Rough figures, taken from calculations and perturbed at random

corundum alumina, Ar diffusing interstitially, neutral; approximate r2SCAN meta-GGA (remark: The lowest form's or the saddle's largest moves, in the smaller cell and then in HSE06, add up to over 0.8 Å, so HSE06's value is less sure); migration barrier in the (0 0 1) plane: 0.92 eV